1. a-La₂₉.₄Y₆.₁Zr₄.₁Si₁.₂O₄₉.₇N₉.₅: ML-r2SCAN with HSE06's shift (remark: a learned potential made the glass; this method failed a lab check) predicted Tauc bandgap Eg 3.37 eV
2. amorphous germanium-antimony-selenium (17 at.% Ge, 43 at.% Sb and 40 at.% Se): ML-r2SCAN with HSE06's shift (remark: a learned potential made the glass; this method failed a lab check) predicted Tauc bandgap Eg 0.57 eV